Read every value below as a machine-learned estimate of what the stated method would give, not as a calculation or measurement. Some random noise has been added.

The ML-predicted HSE value of the binding energy (positive if they attract) (between neutral defects) for a Cu–Cd defect pair (Cu$_\text{Si}$–Cd$_\text{Si}$) in Si is about 1.3 eV.
Going by ML-predicted HSE, the total neutral-cluster binding energy for a monovacancy with one P and three Bi substituted in its first shell in Si-I should be 7.49 eV.
For the chromium interstitial next to a substitutional scandium impurity at the silicon site in zinc-blende GeSi (an ordered alloy), the association energy for neutral defects (isolated defects minus complex) at the ML-predicted HSE level of theory is 1.76 eV.
System: the N_i defect added to a vacant site bordered by three Ge in substitutional positions in diamond cubic Si (Fd-3m); functional: ML-predicted HSE; interstitial detachment energy (cost of moving the added interstitial far from the cluster, all species neutral): 3.2 eV.
Evaluating the attachment energy (one extra neutral interstitial joining a neutral cluster, positive if bound) for an interstitial Au atom held at a monovacancy with two Ga substituted in its first shell in Si with ML-predicted HSE gives 4.6 eV.
